Machine-learning estimates, not calculations

monoclinic ZrO2 (P21/c), Ca on Zr's site next to interstitial N
functional: ML-predicted HSE06 hybrid DFT
association energy for neutral pair from neutral constituents (energy released on pairing): 3.48 eV

In1 P1, Sn–Cl defect pair (SnIn–ClP)
functional: estimated HSE06 hybrid DFT
remark: shallow levels aren't counted
trap level Et − Ev (+3/+2): 0.43 eV

Se1 Zn1, Li–C defect pair (LiZn–CSe)
functional: estimated HSE06 hybrid DFT
association energy for EF = Ev + Eg/2 (energy released on pairing): -0.42 eV

Si, Bi–Ag defect pair (BiSi–AgSi)
functional: surrogate HSE06 hybrid DFT
association energy for (Ag_Si–Bi_Si)[-1] from Ag_Si[-1] + Bi_Si[0] (energy released on pairing): 1.21 eV

α-CaF₂, F–Li defect pair (Fᵢ–Li_Ca)
functional: ML-predicted HSE06 hybrid DFT
remark: shallow levels aren't counted
trap level Et − Ev (0/-1): 1.97 eV

monoclinic HfO₂, Cu–W defect pair (Cuᵢ–W_Hf)
functional: ML-estimated HSE06 hybrid DFT
association energy for n-type limit, EF = Ec (energy released on pairing): 0.7 eV

alpha-quartz SiO₂ (P3₂21, no. 154), vacancy–K defect pair (VO–KSi)
functional: estimated HSE06 hybrid DFT
association energy for (K_Si–V_O)[-1] from K_Si[-1] + V_O[0] (energy released on pairing): 5.54 eV

α-Al₂O₃, Fe–C defect pair (FeAl–CO)
functional: ML-HSE06 hybrid DFT
association energy for (C_O–Fe_Al)[+1] from C_O[+1] + Fe_Al[0] (energy released on pairing): 1.81 eV

HfZrO4 (Pc), Al on Zr's site next to Ge on Hf's site, an ordered alloy
functional: surrogate HSE06 hybrid DFT
remark: shallow levels aren't counted
trap level Et − Ev (+1/0): 0.81 eV

MgO (Fm-3m), Ti migration by the interstitial mechanism, rock-salt, charge +3
functional: surrogate r2SCAN meta-GGA
migration barrier: 1.77 eV

orthorhombic YF₃ (Pnma, no. 62), vacancy-assisted diffusion of substitutional Te on F sites, q = 0
functional: ML-predicted r2SCAN meta-GGA
migration barrier: 1.49 eV

β-Ga₂O₃ (C2/m, no. 12), Na–Cl defect pair (Naᵢ–Cl_O)
functional: estimated HSE06 hybrid DFT
association energy for neutral pair from neutral constituents (energy released on pairing): -0.34 eV

ceria (CeO₂) (Fm3̄m, no. 225), Zn–Be defect pair (ZnCe–BeCe)
functional: ML-HSE06 hybrid DFT
remark: shallow levels aren't counted
trap level Et − Ev (-1/-2): 1.26 eV

h-BN, N–Cl defect pair (NB–ClN)
functional: ML-estimated HSE06 hybrid DFT
remark: shallow levels aren't counted
trap depth Ec − Et (+2/+1): 4.03 eV

As1 Ga1, Si–Ge defect pair (SiGa–GeGa)
functional: ML-estimated HSE06 hybrid DFT
association energy for p-type limit, EF = Ev (energy released on pairing): -0.29 eV

C (Fd3̄m, no. 227), Cl–Y defect pair (Clᵢ–Y_C)
functional: ML-predicted HSE06 hybrid DFT
remark: shallow levels aren't counted
trap depth Ec − Et (-1/-2): 0.13 eV

Ga1 In1 O4 Zn1 (P2/m, no. 10), P–Na defect pair (PO–NaZn), long-range-ordered alloy
functional: ML-predicted HSE06 hybrid DFT
remark: shallow levels aren't counted
trap depth Ec − Et (+5/+4): 2.62 eV

SiC (P63mc), O migration by the vacancy mechanism, 4H, on C's site, paired with a vacancy of C, charge +1
functional: estimated HSE06 hybrid DFT
migration barrier: 3.75 eV

Au, vacancy-assisted diffusion of substitutional Ba on Au sites
functional: ML-estimated r2SCAN meta-GGA
migration barrier: 1.72 eV

Al1 N1, Cl–Sc defect pair (Clᵢ–Sc_Al)
functional: surrogate HSE06 hybrid DFT
association energy for (Sc_Al–Clᵢ)[0] from Sc_Al[0] + Clᵢ[0] (energy released on pairing): 0.57 eV

Ga1 N1, Ta–O defect pair (TaGa–ON)
functional: surrogate HSE06 hybrid DFT
association energy for neutral pair from neutral constituents (energy released on pairing): 0.28 eV

Al1 As1, Ni–vacancy defect pair (Niᵢ–V_Al)
functional: estimated HSE06 hybrid DFT
association energy for (V_Al–Niᵢ)[0] from V_Al[0] + Niᵢ[0] (energy released on pairing): 1.52 eV

rutile SnO₂ (P4₂/mnm, no. 136), diffusion of interstitial Si, q = 0
functional: ML-estimated r2SCAN meta-GGA
migration barrier: 0.96 eV

O1 Zn1, Co–O defect pair (Coᵢ–O_Zn)
functional: surrogate HSE06 hybrid DFT
association energy for neutral pair from neutral constituents (energy released on pairing): 3.49 eV

bixbyite In2O3 (Ia-3), Mn on In's site next to Si on In's site
functional: estimated HSE06 hybrid DFT
association energy for (Mn_In–Si_In)[+1] from Mn_In[0] + Si_In[+1] (energy released on pairing): 0.19 eV

alpha-quartz GeO₂ (P3₁21, no. 152), Be–vacancy defect pair (Beᵢ–V_Ge)
functional: ML-HSE06 hybrid DFT
remark: shallow levels aren't counted
trap level Et − Ev (+2/+1): 1.08 eV

WSe2 (P63/mmc), S migration by the interstitial mechanism, bulk 2H, charge +2
functional: surrogate r2SCAN meta-GGA
migration barrier: 1.18 eV

hexagonal La2O3 (P-3m1), Fe on La's site next to interstitial Cl
functional: estimated HSE06 hybrid DFT
association energy for neutral pair from neutral constituents (energy released on pairing): 0.97 eV

Ga1 P1, diffusion of interstitial Si, q = +2
functional: surrogate r2SCAN meta-GGA
migration barrier: 1.18 eV

Cd1 Te1, diffusion of interstitial Pd, q = 0
functional: surrogate HSE06 hybrid DFT
migration barrier: 0.44 eV

HfSiO4 (I41/amd), P on Hf's site next to Sn on Hf's site
functional: ML-HSE06 hybrid DFT
remark: shallow levels aren't counted
trap level Et − Ev (-3/-5): 6.45 eV

beta-Si₃N₄, Fe–B defect pair (Feᵢ–B_Si)
functional: ML-HSE06 hybrid DFT
remark: shallow levels aren't counted
trap level Et − Ev (+2/+1): 0.67 eV